# Approximate values from a learned model for materials that may not exist

Calculations on the (015) surface plane of orthorhombic Rb2O2 (rubidium peroxide) in Immm, no. 71 with ML-r²SCAN yield a surface energy γ of 0.23 J/m².

Calculations on a (010)-oriented monoclinic NiAlS4 surface in P2_1/c, no. 14 with ML-r²SCAN yield a surface energy γ of 0.40 J/m².

Calculations on a (112)-oriented tetragonal Mg3NiAu4 surface in P4/mmm, no. 123 with ML-r²SCAN yield a surface energy γ of 1.03 J/m².

Calculations on a (103)-oriented tetragonal K3FeO2 surface in P4_12_12, no. 92 with ML-r2SCAN+rVV10 yield a surface energy γ of 0.39 J/m².